Predictions of a model fitted to DFT for real and hypothetical materials (not first-principles results)

With ML-r2SCAN with HSE06 band edges, we obtain for an Al-on-Ag antisite defect (Al_Ag) in BaAgZnAlTe4 [I-4] (Δμ at the growth limit of lowest defect ΔHf) (remark: further charges may be stable) a formation energy ΔEf with the Fermi level at the center of the bandgap of 1.26 eV.
Calculations on K on Cs's site in Cs2PbCdSe4 [C2] (in the growth that favours it most) with ML-r2SCAN+rVV10 with HSE06 band edges (remark: further charges may be stable) yield a formation energy ΔEf with the Fermi level at the center of the bandgap of 0.14 eV.